- BaFe$_4$As$_{12}$ skutterudite (1 0 0) surface: ML-r2SCAN+rVV10 E$_{vac}$ − E$_F$ 4.54 eV
- CaGa$_2$MoO$_6$ in C2/c: ML-r2SCAN+U estimated bandgap 1.76 eV
- Ba3PbSeS3 in P1, interstitial Ba, in the growth that favours it most: ML-r2SCAN+rVV10 with HSE06 band edges (remark: further charges may be stable) defect formation energy at mid-gap 2.79 eV
- BaCuAs$_2$ in P4/nmm: ML-r2SCAN Drude plasma energy ħΩ_p 4.61 eV